Machine-learning estimates for possibly hypothetical materials (not simulated directly)

| Crystal | Space group | Theory | Result |
|---|---|---|---|
| Ca2Ir2Cu | Immm | ML-r2SCAN meta-GGA | bulk modulus B0 102 GPa |
| KGa2N5 | Cmc21 | ML-r2SCAN meta-GGA | εs 8.3 |